ML-r²SCAN gives Cs6Tc3PdO11F11 (C2/c) an estimated bandgap of 1.8 eV.
ML-r²SCAN gives amorphous Sb71Y29 oxide (remark: a learned potential made the glass) an estimated bandgap with tail states of 2.8 eV.
ML-r²SCAN predicts that a-HfO2 with a ScNb overlayer (remark: a learned potential made the glass) has an unrelaxed Wad of 3.9 J/m^2.
ML-HSE06 gives Dy6Se5 (C2/m, no. 12) (remark: 4f levels left out) an estimated bandgap of 0.0 eV.
ML-r2SCAN with HSE06's shift predicts that amorphous Te0.65S0.21As0.14 (remark: a learned potential made the glass; this method failed a lab check) has an estimated optical band gap Eg from the Tauc plot of 0.6 eV.
ML-r²SCAN predicts that the (100) surface of ZrGaIn2 (P4/mmm) has a surface formation energy of 0.8 J/m^2.
ML-r²SCAN gives KNaGdTaO5 (P4/nmm, no. 129) a G-modulus of 42 GPa.
ML-r2SCAN+rVV10 predicts that a SrHg(100) [Pm-3m]/Te(10-10) [P3121] junction (remark: this method failed a lab check) has a work of separation W_sep of 1.8 J/m^2.
an ML model of the study of a defect (r2SCAN, against HSE06's band edges) predicts that Cu_i in ZnO (P63mc, no. 186) (remark: further charges may be stable) has a defect formation energy for a midgap Fermi level, minimized over the allowed atomic chemical potentials of 1.9 eV.
ML-r²SCAN predicts that Li4Al3Se3Ta5O25 (P-4, no. 81) has a total (electronic + ionic) dielectric constant of 24.
ML-r2SCAN with hybrid band edges predicts that the interface between a-In2O3 and 1L WSe2 (remark: a learned potential made the glass; this method failed a lab check) has a band offset CBM(In2O3) − CBM(WSe2) of -1.7 eV.
ML-r²SCAN predicts that Cd5(BO3)3I (P1, no. 1) has a bulk modulus of 80 GPa.
ML-r²SCAN gives Mo2B3 (P-6m2, no. 187) a bulk modulus of 323 GPa.
ML-r2SCAN+rVV10 gives 1L ZrS2/TaN(110) a work per unit area to rigidly separate the interface of 2.2 J/m^2.
ML-r²SCAN gives a-HfO2 with a NiV overlayer (remark: a learned potential made the glass; this method failed a lab check) an effective work function of 4.0 eV.
ML-r²SCAN predicts that Li3Be2(PO4)F4 (R3, no. 146) has a G-modulus of 37 GPa.